Values estimated by a neural network for materials that may not exist

When the Si0.0625Ge0.9375–Si0.03125Ge0.96875 heterointerface, strained to GaAs (110) is calculated with ML-HSE06+SOC (remark: this method failed a lab check), the valence band discontinuity ΔEv (positive if higher in Si0.0625Ge0.9375) is -0.03 eV. We ran ML-HSE06+SOC on the GaAs0.75Sb0.25–In0.0625Ga0.9375P0.625Sb0.375 heterointerface, strained to InP (001) (remark: this method failed a lab check) and found that its valence band discontinuity ΔEv (positive if higher in GaAs0.75Sb0.25) is 0.02 eV. We ran ML-HSE06+SOC on In0.1875Al0.8125As0.1875P0.8125/In0.25Al0.3125Ga0.4375As0.0625P0.9375 on GaP(001) (remark: this method failed a lab check) and found that its valence band discontinuity ΔEv (positive if higher in In0.1875Al0.8125As0.1875P0.8125) is -0.20 eV. When the InAs0.625P0.375–Hg0.3125Cd0.6875S heterointerface, strained to GaSb (001) is calculated with ML-HSE06+SOC (remark: this method failed a lab check), the valence band discontinuity ΔEv (positive if higher in InAs0.625P0.375) is 0.73 eV. We ran ML-HSE06+SOC on the In0.5625Ga0.4375As–Cd0.125Mg0.875S heterointerface, strained to InP (001) (remark: this method failed a lab check) and found that its valence band discontinuity ΔEv (positive if higher in In0.5625Ga0.4375As) is 2.08 eV. When GaAs/ZnS0.9375Se0.0625 on GaAs(001) is calculated with ML-HSE06+SOC (remark: this method failed a lab check), the valence band discontinuity ΔEv (positive if higher in GaAs) is 1.27 eV. When Al0.1875Ga0.8125As/In0.1875Ga0.8125As0.75P0.25 on GaAs0.9375Sb0.0625(001) is calculated with ML-HSE06+SOC (remark: this method failed a lab check), the valence band discontinuity ΔEv (positive if higher in Al0.1875Ga0.8125As) is -0.02 eV. When the Zn0.4375Mg0.5625Se–Zn0.4375Mg0.5625S0.6875Te0.3125 heterointerface, strained to GaAs0.4375P0.5625 (001) is calculated with ML-HSE06+SOC (remark: this method failed a lab check), the valence band discontinuity ΔEv (positive if higher in Zn0.4375Mg0.5625Se) is -0.64 eV.